Estimates, from a fitted model

ML-estimated volume per atom [Å³]:
triclinic K0.75Rb5Na0.25P2O8 [P-1]: 18.0
Cs2WNb6Cl15O3: 23
BaBi2C2O8: 13.9
ordered Ba0.5Sr0.5PHO4: 12.5
CsC6O3N2H4Cl2.88F0.12: 14.6
NbH6SN3: 10.9
Sr1.42Eu0.58SnSe4: 29
Rb2.82Cs0.18Sb2Br9: 37
monoclinic LiSe2H7C2O6 [C2/c]: 11.5
NdAg2SbPtF6: 16.6
BaCSeIN: 28
RbBH2O3: 12.2
CeMoP2H2S6: 20
Sr0.1Ba0.9Cr2As2: 22
K3Hf2P5S18 [Cc]: 25
CaMn(CrO4)2: 13.4
H6RhSeCl3O2: 14.1
Fe2GeSe4: 21
CuIr3: 13.6
Ti11Te2H9Br: 12.2
K3CdCo5O10: 13.3
BaYbGaCuO5 [P4mm]: 12.8
GdNiAsO: 15.9
SrNiSeO6: 12.4
Ca3Fe2B2O5: 12.3
NaCr2H4AuO10: 12.0
Ta3H2O8: 10.5
Mn4Ir: 13.4
hexagonal Ru5Pt3O [P63/mcm]: 13.7
SbF5: 15.1
Eu2Cu2PdSe2F5: 16.3
Cs2FeSi2F12: 16.0